| formula | symmetry | theory | direct absorption at 589 nm [per μm] |
|---|---|---|---|
| rhombohedral TiHSeI | R3m | ML-r2SCAN+rVV10 shifted to the HSE06 gap | 3 |
| Nb2Ir2GaBi | I-42d | ML-r2SCAN shifted to the HSE06 gap | 20 |
| monoclinic Na2Li8U2W2O19 | P2_1 | ML-r2SCAN shifted to the HSE06 gap | 0 |
| triclinic C20H12Ge3La2O12 | P-1 | ML-r2SCAN+rVV10 shifted to the HSE06 gap | 0 |
| BaSr7Ti6O24 | P1 | ML-r2SCAN shifted to the HSE06 gap | 0 |
| SrP2O6 | P-31m | ML-r2SCAN shifted to the HSE06 gap | 0 |
| cubic LiMgIrH6 | P-43m | ML-r2SCAN shifted to the HSE06 gap | 0 |
| MgAg2MoF8 | P2/m | ML-r2SCAN+U shifted to the HSE06 gap | 1 |
| C22H32Na2O16 | P-1 | ML-r2SCAN+rVV10 shifted to the HSE06 gap | 0 |
| orthorhombic GdAuTi2O6 | Pmc2_1 | ML-r2SCAN shifted to the HSE06 gap | 0 |
| rhombohedral BaCS2 | R-3m | ML-r2SCAN shifted to the HSE06 gap | 0 |
| BaAuYS3 | Cmcm | ML-r2SCAN+rVV10 shifted to the HSE06 gap | 0 |
| CdC10O2H8Br2 | Cmmm | ML-r2SCAN+rVV10 shifted to the HSE06 gap | 0 |
| trigonal Cs4Sr2ZnNiF12 | P3m1 | ML-r2SCAN+U shifted to the HSE06 gap | 0 |
| monoclinic K3Ca2PaO6 | C2/m | ML-r2SCAN shifted to the HSE06 gap | 0 |
| triclinic FrCu6F12 | P1 | ML-r2SCAN shifted to the HSE06 gap | 0 |